Predictions of a model fitted to DFT for real and hypothetical materials (not calculations)

LaCuSbS3 (space group Pnma); ML-r2SCAN meta-GGA; r²SCAN bandgap excluding SOC 0.70 eV